Surrogate-model predictions

crystal  symmetry  system  theory  remark  result
monoclinic HfO2  P21/c  Ti on Hf's site next to interstitial H  surrogate HSE06  -  binding energy of the complex (positive means attraction) for Ti_{Hf}^{×} + H_{i}^{•} → (Ti_{Hf}-H_{i})^{•} 0.2 eV
cubic boron nitride  -  Zr_{B}–V_{N} complex  ML-estimated HSE06  -  binding energy of the complex (positive means attraction) for Zr_{B}^{•} + V_{N}^{•} → (Zr_{B}-V_{N})^{••} 1.42 eV
anatase TiO2  I41/amd  Li on Ti's site next to N on O's site  estimated HSE06  -  binding energy of the complex (positive means attraction) for Li_{Ti}′′′ + N_{O}′ → (Li_{Ti}-N_{O})′′′′ -0.5 eV
2H-aluminum nitride  -  Ga_{Al}–H_{i} complex  surrogate HSE06  -  binding energy of the complex (positive means attraction) for Ga_{Al}^{×} + H_{i}′ → (Ga_{Al}-H_{i})′ 0.06 eV
4H-silicon carbide  P63mc  F_{C}–Sn_{C} complex  estimated HSE06  -  binding energy of the complex (positive means attraction) for Fermi energy at mid-gap 1.52 eV
wurtzite gallium nitride  -  C_{N}–F_{N} complex  ML-predicted HSE06  -  binding energy of the complex (positive means attraction) for Fermi energy at the valence band edge 0.01 eV
β-gallium oxide  -  C_{O}–Lu_{Ga} complex  ML-estimated HSE06  shallow levels aren't counted  (2+/3+) thermodynamic transition level above the valence band edge 2.26 eV
zinc-blende InP  F-43m  C on P's site next to Li on In's site  ML-predicted HSE06  -  binding energy of the complex (positive means attraction) for C_{P}′ + Li_{In}′′ → (C_{P}-Li_{In})′′′ -0.89 eV
diamond cubic Si  Fd-3m  Bi on Si's site next to interstitial Cr  ML-estimated HSE06  shallow levels aren't counted  (1+/2+) thermodynamic transition level above the valence band edge 0.53 eV
InGaZnO4  P2/m  La on Zn's site next to a vacancy of Ga, an ordered alloy  ML-estimated HSE06  -  binding energy of the complex (positive means attraction) for neutral pair from neutral constituents 2.35 eV
diamond-cubic carbon  Fd-3m  diffusion of interstitial Mn, q = +2  estimated r²SCAN  -  migration barrier 1.98 eV
monoclinic zirconia  P21/c  diffusion of interstitial Sc, q = +3  estimated r²SCAN  -  migration barrier 2.29 eV